Crystal; Symmetry; Case; Method; Total energy change on exchanging the positions of two nearby atoms [eV]
cubic ScZn2Ga; #225; pair of Ga_Zn and Zn_Ga antisite defects, charge: 0; ML-r²SCAN; 0.22